1. Im-3m W(110) on F-43m SiC(110): ML-r2SCAN+rVV10 with HSE06 band edges (remark: this method failed a lab check) φ_Bn 0.4 eV
2. Si0.6Y0.25Ta0.15O1.95 glass: an ML model of a learned potential mass density ρ_m 3.8 g/cm^3